Estimates, from a fitted model

The room-temperature ML-estimated elastic constant C11 of Ti0.69Fe2.31 comes to 130 GPa.
Likewise, Ta0.91Mo0.09 possesses an ML-estimated elastic constant c11 of 299 gigapascals.